Machine-learning estimates, not calculations

compound, system, method, "binding energy, neutral complex from neutral partners [eV]"
monoclinic HfO2, Cu occupying one Hf site directly beside In on the Hf sublattice, ML-estimated HSE06, 0.98